1. Cu₅₇Al₁₇Ti₁₆La₁₀ metallic glass (at.%): ML-r2SCAN meta-GGA (remark: a learned potential made the glass) mass density ρm 6.58 g/cm³
2. cubic LaRh₂ (111)/orthorhombic TiGe₂ (010) junction, coincidence cell 4: ML-r2SCAN+rVV10 (remark: this method failed a lab check) ideal work of separation (W_sep) 2.78 J/m^2